LaB2Te2S2F [Pnma] by ML-r2SCAN → ε_inf 6.46
CaSiSeO2 [Pmm2] by ML-r2SCANh → ε_inf 3.46
C10H14S2 [C2/c] by ML-HSE06, on the structure from r2SCAN+rVV10 → ion-clamped dielectric constant from the HSE06 hybrid functional 2.97
NaAuCl6 [C2/m] by ML-HSE06 → ε_inf 3.42
ordered La2Te0.5S2.5 [C2/m] by ML-r2SCAN → ε_inf 6.31
BaTiSe3 (barium titanium selenide) [Cmc21] by ML-r2SCAN → ε_inf 11.8
CeTh6ZrO16 [F-43m] by ML-r2SCAN → r2SCAN electronic dielectric constant 5.00
PbSO3F4 [P213] by ML-HSE06 → ε_inf 2.36
LiTl(IO3)4 [P-1] by ML-r2SCAN → r2SCAN electronic dielectric constant 4.17
SiSr2Cr2O7 [I4/mmm] by ML-r2SCAN+U and HSE06 → ε_inf 4.01
CaTiO3 (calcium titanate) [P63/mmc] by ML-HSE06 → ε_inf 4.54
Cs2AgNdCl6 [I4/mmm] by ML-r2SCAN and r2SCAN+rVV10 → ε_inf 3.09